crystal, space group, method, remark, result
FeNO2F4, P1, ML-r²SCAN+U+rVV10, -, ΔH_f -1.56 eV atom⁻¹
K2SrCeO4, P2/m, ML-r2SCAN, -, predicted bandgap 2.47 eV
Pd(111) coating on MgO(001), -, ML-r²SCAN+rVV10 with HSE06 band edges, -, n-type barrier height 4.13 eV
La8Nb15V3Ag2Ru, Cmcm, ML-r2SCAN, -, ΔH_f 0.04 eV atom⁻¹
ScGeNbO6, Cm, ML-r²SCANh, -, high-frequency dielectric constant 4.48
MnZnPd, P63/mmc, ML-PBEsol, -, shear modulus G 50 GPa
amorphous Ta0.7Sc0.3O2.2 on GaN, -, ML-r²SCAN with hybrid band edges, a learned potential made the glass; this method failed a lab check, conduction band offset (Ta0.7Sc0.3O2.2 relative to GaN) 1.51 eV
amorphous Sc52Sb24Y24 oxide, -, ML-r2SCAN, a learned potential made the glass, predicted E_g including tail states 3.63 eV